# Properties predicted by machine learning (not first-principles results)

Compound	Functional	Remark	n-type Schottky barrier height [eV]
1L-PbI$_2$ supported on Au (110)	ML-r²SCAN+rVV10 with HSE06 band edges	this method failed a lab check	0.1